Estimates for ideal, clean interfaces

film of YGa₂(11-20) on RuAl(111) by surrogate r²SCAN+rVV10 → separation work 4.46 J/m2
film of Mo₂N(001) on V₃B₄(110) by surrogate r²SCAN+rVV10 → separation work 4.54 J/m2
film of Ag(100) on FeCo(110) by surrogate r²SCAN+rVV10 → separation work 2.75 J/m2
Al(111) on B-ended MgB2(0001) (aluminium diboride structure) by surrogate r²SCAN+rVV10 (remark: this method has passed no lab check, and failed one on pairs that react) → ideal work of separation (W_sep) 3.74 J/m2
Fm-3m HfO2(110) on Pnma Sr3GeO(100) by surrogate r²SCAN+rVV10 → separation work 1.22 J/m2
film of Y₂C(0001) on NbGa₃(001) by surrogate r²SCAN+rVV10 → separation work 2.77 J/m2
film of Co₂MnSi(110) on Sn(101) by surrogate r²SCAN+rVV10 → separation work 2.38 J/m2
P63/mmc WB2(0001) on Fd-3m YNi2(111) by surrogate r²SCAN+rVV10 → separation work 4.59 J/m2
CoAl(110) on Si3N4(0001) (β-silicon nitride structure) by surrogate r²SCAN+rVV10 (remark: this method failed its lab check) → ideal work of separation (W_sep) 2.27 J/m2
film of ZnSe(100) on CaHBr(001) by surrogate r²SCAN+rVV10 → separation work 0.34 J/m2
film of Mo₂B(211) on NaCl(100) by surrogate r²SCAN+rVV10 (remark: this method failed a lab check: work of separation) → separation work 0.6 J/m2
film of YGe(010) on Sb(0001) by surrogate r²SCAN+rVV10 → separation work 1.14 J/m2
P63/mmc Sr(10-10) on R-3 SbI3(0001) by surrogate r²SCAN+rVV10 (remark: this method failed a lab check: work of separation) → separation work 1.6 J/m2
film of ScPt(110) on LaSn₃(110) by surrogate r²SCAN+rVV10 → separation work 2.05 J/m2
I4/mmm Bi2O2Te(103) on P21/m In6S7(100) by surrogate r²SCAN+rVV10 → separation work 0.59 J/m2
film of MoC(11-20) on ThNi₂(0001) by surrogate r²SCAN+rVV10 → separation work 4.28 J/m2
Ba(110)/Pt-ended delafossite-type PtCoO₂(0001) stack by surrogate r²SCAN+rVV10 (remark: this method has passed no lab check, and failed one on pairs that react) → ideal work of separation (W_sep) 3.51 J/m2
film of GaPO₄(10-12) on BAs(110) by surrogate r²SCAN+rVV10 → separation work 1.44 J/m2
film of Sn(110) on NaAlF₄(010) by surrogate r²SCAN+rVV10 (remark: this method failed a lab check: work of separation) → separation work 0.22 J/m2
film of SrO₂(001) on BaWO₄(001) by surrogate r²SCAN+rVV10 → separation work 0.46 J/m2
film of Zr₃Te(100) on Cu(100) by surrogate r²SCAN+rVV10 → separation work 2.71 J/m2
V(110)/molybdenum disilicide-type WSi₂(101) stack by surrogate r²SCAN+rVV10 (remark: this method has passed no lab check, and failed one on pairs that react) → ideal work of separation (W_sep) 4.55 J/m2
film of LaCu₂(10-11) on Ti(10-11) by surrogate r²SCAN+rVV10 → separation work 2.88 J/m2
film of ErMg(100) on NbRuSb(100) by surrogate r²SCAN+rVV10 (remark: this method failed a lab check: work of separation) → separation work 2.89 J/m2
film of YPd₃(100) on CdGeAs₂(100) by surrogate r²SCAN+rVV10 (remark: this method failed a lab check: work of separation) → separation work 2.43 J/m2
film of PdF₄(010) on Cs₂GeF₆(111) by surrogate r²SCAN+rVV10 → separation work 0.31 J/m2
film of Zr₂Ni(110) on YbHg(111) by surrogate r²SCAN+rVV10 → separation work 2.94 J/m2
P-6m2 WC(10-10) on R-3m TlBiTe2(10-14) by surrogate r²SCAN+rVV10 (remark: this method failed a lab check: work of separation) → separation work 1 J/m2
film of Hf₃Te₂(001) on TiSe(10-10) by surrogate r²SCAN+rVV10 → separation work 0.28 J/m2
film of Ti₅Si₄(001) on BP(110) by surrogate r²SCAN+rVV10 (remark: this method failed a lab check: work of separation) → separation work 2.36 J/m2
film of SmRh(110) on TiSe(10-10) by surrogate r²SCAN+rVV10 → separation work 1.87 J/m2
film of InGaO₃(0001) on Bi₂TeO₅(100) by surrogate r²SCAN+rVV10 → separation work 0.64 J/m2